Machine-learning estimates, not calculations

ML-estimated HSE06 gives the Al<sub>Hf</sub>-Se<sub>O</sub> associate in o-HfO<sub>2</sub> [Pca2<sub>1</sub>, No. 29] a pair binding energy (Al<sub>Hf</sub><sup>-1</sup> + Se<sub>O</sub><sup>+2</sup> -> (Al<sub>Hf</sub>-Se<sub>O</sub>)<sup>+1</sup>, > 0 is attractive) of 1.93 eV.
ML-predicted HSE06 gives the Nb<sub>Al</sub>-P<sub>O</sub> associate in alpha-Al<sub>2</sub>O<sub>3</sub> [R-3c, No. 167] (remark: shallow levels aren't counted) a (+3/+2) thermodynamic transition level above the valence band edge of 1.84 eV.
ML-HSE06 gives the Be<sub>Si</sub>-Te<sub>Si</sub> associate in zinc-blende SiC a pair binding energy (neutral defects, > 0 is attractive) of 4.69 eV.
ML-HSE06 predicts that the Ba<sub>Zr</sub>-Sn<sub>Zr</sub> associate in monoclinic ZrO<sub>2</sub> has a pair binding energy (n-type limit, E<sub>F</sub> = E<sub>c</sub>, > 0 is attractive) of -0.43 eV.
ML-HSE06 predicts that the O<sub>As</sub>-Li<sub>i</sub> associate in cubic GaAs (remark: shallow levels aren't counted) has a (+2/0) thermodynamic transition level above the valence band edge of 0.46 eV.